Crystal  Symmetry  Method  Predicted minimum direct band gap [eV]
AlCs4SbO6  C2  ML-HSE06 hybrid DFT  4.18
Si11H15AsF2  P-1  ML-HSE06 hybrid DFT  3.52